Formula  Symmetry  Case  Functional  Remark  Result
monolayer h-BN on Ca2N  -  -  ML-r²SCAN+rVV10 with HSE06 band edges  this method failed a lab check  E_c − E_F at the interface 1.95 eV
SrNi7Sn8(BO3)16  No. 148  -  ML-r²SCAN+U  -  modulus of rigidity 81 GPa
melt-quenched amorphous Te-S-Y (30 at.% S and 28 at.% Y, balance Te)  -  -  ML-r²SCAN+rVV10  a learned potential made the glass  formation energy relative to the pure elements -1.03 eV per atom
La4Y4AlGaCu6  No. 99  -  ML-r2SCAN  -  estimated VBM–CBM gap 0.00 eV
(211)-oriented ordered In0.0625Al0.9375N surface  No. 229  -  ML-r2SCAN  -  surface energy per unit area 2.26 J/m^2
huntite-type TmAl3(BO3)4  -  -  ML-r2SCAN  without LO-TO splitting  top zone-centre optical mode 1354 cm⁻¹
amorphous Te68Ba32 oxide  -  -  ML-r²SCAN with HSE06's shift  a learned potential made the glass; this method failed a lab check  estimated Tauc band gap 3.79 eV
melt-quenched amorphous tantalum zinc titanium oxide (Ta0.58Zn0.31Ti0.11O1.98)  -  -  ML-r2SCAN  a learned potential made the glass  energy of formation (E_form) -2.65 eV per atom
(10-2)-oriented PtKSe4 surface  No. 10  -  ML-r²SCAN+D4  -  surface energy per unit area 0.26 J/m^2
CdBeSe2  No. 33  cadmium-site zinc (Zn_Cd)  ML-HSE06  further charges may be stable  (0/-1) acceptor level above the valence band 3.03 eV
(100)-oriented LiZr2O4 surface  No. 227  -  ML-RPBE  -  DFT-RPBE adsorption energy E_ads of O -1.50 eV
Co15IrZn56  No. 12  -  ML-r2SCAN  -  estimated VBM–CBM gap 0.00 eV
RuAl(110) in contact with RuB2(110)  -  -  ML-r²SCAN+rVV10  this method failed a lab check  work of separation W_sep 4.33 J/m^2
KNbN2  Fd-3m  (111) surface  ML-r²SCAN+rVV10  -  ionization energy 2.82 eV
NiGeSe3  No. 12  selenium vacancy (V_Se)  ML-HSE06  further charges may be stable  (0/-1) acceptor level above the valence band 1.21 eV
tetragonal AgInTe2(001)/tetragonal ZrO2(001)  -  -  ML-r²SCAN+rVV10  this method failed a lab check  work of separation W_sep 0.35 J/m^2